crystal & symmetry & system & theory & remark & result \\
\hline
SrCN$_2$ (strontium carbodiimide) & Pnma & (001)-oriented surface & ML-r²SCAN & - & surface energy 0.54 J m-2 \\
Ga$_4$AsP$_3$ & P$\bar{4}$3m & substitutional mercury on the gallium site, at the allowed chemical potentials that minimize its formation energy & ML-r2SCAN with HSE06 band edges & further charges may be stable & formation energy with the Fermi level at midgap 0.56 eV \\
Ti$_{35}$CuN$_{36}$ & P4/mmm & - & ML-r²SCAN & - & estimated electronic band gap 0.00 eV \\
amorphous Hf66Lu25Si9 oxide & - & - & ML-r2SCAN+rVV10 & a learned potential made the glass & Young's modulus of elasticity 134 GPa \\
CdRb$_2$O$_2$ & Pbcn & (100)-oriented surface & ML-r²SCAN & - & ionization energy 2.69 eV \\
Pb (001) deposited on monoclinic tungsten trioxide-structured WO$_3$ ($\bar{1}$01) & - & - & ML-r2SCAN+rVV10 & this method failed a lab check & ideal work of separation 0.53 J m-2 \\
Y2Ni6Ge & C2/m & - & ML-r²SCAN & - & estimated electronic band gap 0.00 eV \\
InCsSe$_2$ & I$\bar{4}$2d & - & ML-r2SCAN+rVV10 & - & estimated electronic band gap 2.05 eV \\